These calculated values have been blurred a little, so none is exact

| crystal | space group | system | theory | remark | result |
|---|---|---|---|---|---|
| monoclinic ZrO2 | - | La_Zr-H_i complex | approximate HSE06 | the host may rearrange around La_Zr–H_i(+2) | E(+2/+1) − E_VBM 0.53 eV |
| beta-Ga2O3 | C2/m | S on O's site next to a vacancy of Ga | approximate HSE06 | S_O–v_Ga can rearrange into a lower defect | 0/-1 level relative to the VBM 2.39 eV |
| alpha-Al2O3 | R-3c | missing O atom beside a La_Al substitution | approximate HSE06 | - | association energy for La_Al(0) + v_O(-1) → La_Al–v_O(-1) 2.66 eV |
| monoclinic HfO2 | - | Al on Hf's site next to Ta on Hf's site | approximate HSE06 | the host may rearrange around Al_Hf–Ta_Hf(+2) | transition level above valence band (+2/+1) -0.05 eV |
| bixbyite In2O3 | Ia-3 | W_In substitution paired with zinc on the indium site | approximate HSE06 | - | binding energy evaluated at the conduction band's bottom 1.54 eV |
| wurtzite AlN | - | Li substituting for Al paired with Y at an Al site | approximate HSE06 | the host may rearrange around Li_Al–Y_Al(+1) | defect-pair binding energy for Li_Al(+1) + Y_Al(0) → Li_Al–Y_Al(+1) 0.46 eV |
| diamond cubic Si | Fd-3m | Zn_Si-Zn_Si pair | approximate HSE06 | - | -1/-2 ionization level above the VBM 0.94 eV |
| wurtzite GaN | P63mc | P on the N sublattice and substitutional Mg on the Ga site side by side | approximate HSE06 | Mg_Ga–P_N(+5) may not be converged; Mg_Ga–P_N can rearrange into a lower defect | energy lowering upon pairing, Mg_Ga(0) + P_N(+1) + 4 h⁺ → Mg_Ga–P_N(+5) 3.87 eV |